Crystal  Method  Remark  Estimated Tauc gap [eV]
amorphous Si58La34P8 oxide  ML-r2SCAN with HSE06's shift  a learned potential made the glass; this method failed a lab check  6.6